Learned estimates of DFT results:

| Formula | Symmetry | Functional | Average linear CTE at 300 K (r2SCAN) [×10⁻⁶ K⁻¹] |
|---|---|---|---|
| orthorhombic Y7Ti2Al2In3S20 | Cmc2_1 | ML-r²SCAN, quasi-harmonic to first order | 10 |
| tetragonal Be2Al2VCr2Co2 | P4/mmm | ML-r²SCAN, quasi-harmonic to first order | 10 |
| tetragonal Co4SiIr | P4/mmm | ML-r²SCAN, quasi-harmonic to first order | 9 |
| orthorhombic molybdenum monoboride | Cmcm | ML-r²SCAN, quasi-harmonic to first order | 6 |